compound  space group  theory  normalized volume derivative of the magnetic moment, (V/M)(dM/dV)
CoGeO  Pmn2₁, orthorhombic  ML-r²SCAN  1.36